Estimated by a model fitted to DFT

tetragonal NbTe4(100)/cubic ScPdSb(110) interface by ML-estimated r2SCAN+rVV10 (remark: this method failed a lab check: work of separation) => interfacial work of separation 1.18 J/m^2
P6/mmm YSi2(11-20) on I4/mmm VNi3(001) by ML-estimated r2SCAN+rVV10 => interfacial work of separation 3.4 J/m^2